These calculated values have been blurred a little, so none is exact.

For the change in the band offsets of Al0.5Ga0.5As relative to GaAs for Bi incorporated on the As sublattice at the Al0.5Ga0.5As-on-GaAs(001) interface (0.78×10¹⁴ cm⁻²), the approximate r2SCAN value is 0.01 eV.
Checked the approximate PBE0 transition level ε(+3/+2) measured from the VBM for a barium-for-hafnium substitution neighboring a tungsten-for-hafnium substitution in monoclinic HfO2 (#14) (remark: the host may rearrange around Ba_Hf–W_Hf(+2); the host may rearrange around Ba_Hf–W_Hf(+3)) and got 0.8 eV.
For a BN(0001) (P63/mmc)/Sr3GaN3(0001) (P63/m) heterostructure, the approximate r2SCAN+rVV10 with HSE06 band edges valence band offset Ev(film) − Ev(substrate) is about -2.7 eV.
Our approximate HSE06 + SOC estimate of the segregation energy relative to the bulk for Ga_Si at the a-Ti0.33(Si,Ge)0.67/Si0.5Ge0.5 contact (sample 3, plane 2, site 1, neighbours: 2 Ge, 2 Si) is about -0.2 eV.
When the Se-on-As or Se-on-P substitutional defect at the interface of In0.5Ga0.5As on (001) InP (1.43×10¹⁴ cm⁻²) is treated with approximate HSE06, the segregation energy E_seg from the InP interior is 0.0 eV.
Evaluating the change in the band offsets of In0.25Ga0.75As relative to GaAs for P in place of As at the interface of In0.25Ga0.75As on GaAs(001) (0.78×10¹⁴ per cm²) with approximate r2SCAN gives about -0.01 eV.
The p-type SBH obtained with approximate r2SCAN with HSE06 band edges for TiSi on a Si(001) substrate, with interfacial F (remark: this method failed its lab check) is 0.61 eV.
For Rh alloyed with Cl (T = 650 K), approximate r2SCAN gives the Gibbs free energy of grain boundary segregation as -1.6 eV.
Question: For the Hg0.1875Zn0.8125S0.5625Se0.4375/Zn0.5Mg0.5S0.75Se0.1875Te0.0625 heterojunction, (110) orientation, at the in-plane lattice constant of Zn0.625Cd0.375S, what is the valence band offset Ev(first layer) − Ev(second layer) in approximate HSE06 + SOC? Answer: 0.13 eV.
